Properties predicted by machine learning for real and hypothetical materials (not simulated directly).

crystal & symmetry & functional & formation enthalpy [eV atom⁻¹] \\
\hline
Cs3LiCu2Te2S & P1 & ML-r²SCAN & -0.92 \\